According to ML-DFT (r2SCAN), Au3Eu2Sn4 (space group Cm) has a shear modulus of 23 GPa. At the ML-hybrid DFT (HSE06) level, Cu3F8 (space group P21/c) shows an ε∞ of 3.2. At the ML-r2SCAN+U+rVV10 level, FeCCl7 (space group P21/c) shows an electron effective mass m* of 31 m_e. According to ML-DFT (r2SCAN), Ca2P2Se6 (space group P2_1/c) (remark: without LO-TO splitting) has a maximum zone-center phonon frequency (no LO-TO splitting) of 485 cm^-1. At the ML-hybrid DFT (HSE06) level, the (010) HfInO8SnV surface (space group Pc) (from the bulk band edges) shows a VBM depth below vacuum of 8.6 eV. According to ML-DFT (r2SCAN), Ti2OF5 (space group I4/mmm) has a formation energy from the elements of -3.6 eV atom⁻¹. According to ML-DFT (r2SCAN), amorphous nickel-gold-calcium (51 at.% Ni, 41 at.% Au and 8 at.% Ca) (remark: a learned potential made the glass) has a gravimetric density of 12.6 g/cm^3. According to an ML model of a learned potential, amorphous Ge14Ga7Se56S23 has a specific mass of 3.7 g/cm^3.